# Learned estimates of DFT results for known or invented materials

Task: estimate the ML-r²SCAN+rVV10 result for Nb(110) on La2SiO5(100) (X1 oxyorthosilicate structure) (remark: this method failed a lab check).
Answer: work of adhesion (at most twice the metal's surface energy) 1.44 J/m²

Q: What does ML-r²SCAN+rVV10 give for Al(111) on top of Ni₂Si(101) (remark: this method failed a lab check)?
A: The work of adhesion (at most twice the metal's surface energy) is 2.02 J/m².

Task: estimate the ML-r²SCAN+rVV10 result for Nb(110) on top of ZrSiO₄(100) (remark: this method failed a lab check).
Answer: work of adhesion (at most twice the metal's surface energy) 1.55 J/m²

Q: What does ML-r²SCAN+rVV10 give for Pd(001) on top of B-terminated VB₂(0001) (remark: this method failed a lab check)?
A: The work of adhesion (at most twice the metal's surface energy) is 4.29 J/m².

Task: estimate the ML-r²SCAN+rVV10 result for Li(110) on top of CaO(110) (remark: this method failed a lab check).
Answer: work of adhesion (at most twice the metal's surface energy) 1.13 J/m²

Task: estimate the ML-r²SCAN+rVV10 result for Nb(110) on top of Pd₂Si(101̄1) (remark: this method failed a lab check).
Answer: work of adhesion (at most twice the metal's surface energy) 3.54 J/m²

Task: estimate the ML-r²SCAN+rVV10 result for Zn(0001) on top of Al-terminated Nb₂AlC(0001) (remark: this method failed a lab check).
Answer: work of adhesion (at most twice the metal's surface energy) 1.13 J/m²

Q: What does ML-r²SCAN+rVV10 give for Ag(111) on top of Ti-terminated TiB₂(0001) (remark: this method failed a lab check)?
A: The work of adhesion (at most twice the metal's surface energy) is 2.47 J/m².

Q: What does ML-r²SCAN+rVV10 give for NiAl(110) on N-ended TaN(11−21) (ε-TaN structure) (remark: this method failed a lab check)?
A: The work of adhesion (at most twice the metal's surface energy) is 2.63 J/m².

Q: What does ML-r²SCAN+rVV10 give for Tl(0001) on RuO2(110) (rutile structure) (remark: this method failed a lab check)?
A: The work of adhesion (at most twice the metal's surface energy) is 0.94 J/m².

Task: estimate the ML-r²SCAN+rVV10 result for Os(0001) on Nb2C(01−11) (anti-CdI2 structure) (remark: this method failed a lab check).
Answer: work of adhesion (at most twice the metal's surface energy) 4.77 J/m²

Task: estimate the ML-r²SCAN+rVV10 result for Sr(111) on top of HfSi(111) (remark: this method failed a lab check).
Answer: work of adhesion (at most twice the metal's surface energy) 0.83 J/m²